Crystal  Symmetry  Case  Method  Remark  Result
Ni$_2$NbTaCs$_2$Te$_6$  P1, no. 1  -  ML-HSE  -  predicted E$_g$ 1.0 eV
KDyO2  R-3m, #166  -  ML-r2SCAN+rVV10  -  hole effective mass 2.2 m0
InAl$_2$CrS$_6$ (indium aluminum chromium sulfide)  C2/c, no. 15  -  ML-r²SCAN  -  heat of formation -1.1 eV per atom
EuMg$_5$As$_4$ (europium magnesium arsenide)  P-6m2, no. 187  -  ML-r²SCAN  without LO-TO splitting  ω$_{max}$(Γ) 312 1/cm
amorphous Mg39Si37Al24 oxide  -  -  ML-r²SCAN  a learned potential made the glass  predicted band gap including tail states 4.2 eV
Pt$_3$Sn(111) on top of baddeleyite-type ZrO$_2$(−111)  -  -  ML-r2SCAN+rVV10 with HSE06 band edges  -  electron Schottky barrier 2.0 eV
Ga$_{32}$O$_{47}$S  C2, no. 5  -  ML-r²SCAN  -  hole effective mass 10 m0
Si$_{1-x}$Ge$_x$ (x = 0.90625)/In$_{0.5625}$Al$_{0.0625}$Ga$_{0.375}$As heterojunction (substrate: Si$_{0.65625}$Ge$_{0.34375}$(001))  -  -  ML-HSE06 + spin-orbit coupling  this method failed a lab check  CBO (In$_{0.5625}$Al$_{0.0625}$Ga$_{0.375}$As relative to Si$_{0.09375}$Ge$_{0.90625}$) -0.4 eV
WRhP$_2$ (tungsten rhodium phosphide)  P6$_3$/mmc, no. 194  (10-14)-oriented surface  ML-r²SCAN  -  adsorption energy of H$_2$O calculated with the r²SCAN functional -0.8 eV
a-GePSe (atomic ratio Ge:P:Se = 19:7:74)  -  -  ML-r2SCAN+rVV10  a learned potential made the glass  formation energy relative to the pure elements -0.1 eV per atom
MoIr$_3$/BP(110) interface  -  -  ML-r2SCAN with HSE06 band edges  this method failed a lab check  electron Schottky barrier 1.3 eV
Rb2SbO2Cl4  C2/m  (100) surface, from the bulk band edges  ML-r2SCAN+rVV10  -  ionization potential (IP) 6.5 eV